P-3m1 Ag2F(10-10) on Pnma CsPbBr3(010) / ML-r2SCAN+rVV10 / closest atomic contact across the interface: 2.3 Å
R-3m Bi2Se3(0001) on I41/a CaMoO4(001) / ML-r2SCAN+rVV10 / closest atomic contact across the interface: 3.1 Å
P63/mmc Ti3SiC2(10-12) on R-3m LaCuO2(01-12) / ML-r2SCAN+rVV10 / closest atomic contact across the interface: 1.8 Å
Fm-3m YH2(110) on I41/a SrWO4(001) / ML-r2SCAN+rVV10 / closest atomic contact across the interface: 2.3 Å
Pd (111)/PbS (100), lattice match 2 / ML-r2SCAN+rVV10 / closest atomic contact across the interface: 2.4 Å
SiGe (110)/ThOS (001) / ML-r2SCAN+rVV10 / closest atomic contact across the interface: 2.2 Å
TiN (100)/LaMg2 (111) / ML-r2SCAN+rVV10 / closest atomic contact across the interface: 2.2 Å
IrO2 (100)/V2B3 (111) / ML-r2SCAN+rVV10 / closest atomic contact across the interface: 1.4 Å